Ba$_4$LiSb$_2$P$_3$H$_6$O$_7$(121) (space group P-1, triclinic), from the bulk band edges by ML-hybrid DFT (HSE06) -> ionization energy 4.3 eV
Be$_2$CdSeS$_2$(100) (space group Cmc2$_1$, orthorhombic), from the bulk band edges by ML-hybrid DFT (HSE06) -> ionization energy 6.7 eV
La$_2$Cu$_2$O$_2$TeSe(211) (space group P4mm, tetragonal), from the bulk band edges by ML-DFT (r2SCAN) -> ionization energy 3.9 eV
CaBiO$_3$(100) (space group P2$_1$/c, monoclinic), from the bulk band edges by ML-DFT (r2SCAN) -> ionization energy 4.5 eV
Bi2Fe2Al2O9 (space group Pbam), (100) surface, from the bulk band edges by ML-hybrid DFT (HSE06) -> ionization energy 5.4 eV
iron trifluoride(10-17) (space group R-3, rhombohedral), from the bulk band edges by ML-hybrid DFT (HSE06) -> ionization energy 12.0 eV
C$_6$H$_9$ClCuN$_2$O$_4$(001) (space group P-1, triclinic), from the bulk band edges by ML-r2SCAN+rVV10 -> ionization energy 5.9 eV
calcium metatantalate(310) (space group Pbcn, orthorhombic), from the bulk band edges by ML-DFT (r2SCAN) -> ionization energy 7.9 eV
Eu3Si2N4 (space group C2/c), (001) surface, from the bulk band edges by ML-hybrid DFT (HSE06) -> ionization energy 2.9 eV
DyMgAsO(10-14) (space group R-3m, rhombohedral), from the bulk band edges by ML-hybrid DFT (HSE06) (remark: 4f levels left out) -> ionization energy 4.3 eV
Ba4Pu3Cu2Ag3P7O31 (space group Pmn21), (010) surface, from the bulk band edges by ML-hybrid DFT (HSE06) -> ionization energy 6.7 eV
GaAlTiO$_5$(100) (space group Pnma, orthorhombic), from the bulk band edges by ML-hybrid DFT (HSE06) -> ionization energy 8.4 eV
Bi$_2$MnO$_4$(210) (space group P2$_1$/c, monoclinic), from the bulk band edges by ML-r2SCAN+U -> ionization energy 4.4 eV
MgB$_{50}$C$_2$(100) (space group P-4, tetragonal), from the bulk band edges by ML-hybrid DFT (HSE06) -> ionization energy 5.5 eV
Cu2CdGeS4 (space group Pmn21), (010) surface, from the bulk band edges by ML-DFT (r2SCAN) -> ionization energy 5.2 eV
C$_{18}$H$_{18}$CoN$_4$O$_6$(001) (space group P-1, triclinic), from the bulk band edges by ML-r2SCAN+rVV10 -> ionization energy 4.9 eV